# Machine-learning estimates

C13H12BrF3O2 (P21) | ML-DFT-HSE06 | estimated band gap: 4.74 eV
Ba7SrTa8Tl8Se32 (C2/c) | ML-DFT-HSE06 | estimated band gap: 2.46 eV
Ba3NiC6 (P63/m) | ML-GW (G₀W₀@r²SCAN) | estimated band gap: 1.20 eV
K3Sr4Sc2InF21 (C2/c) | ML-DD-r²SCANH with spin-orbit coupling | estimated band gap: 5.72 eV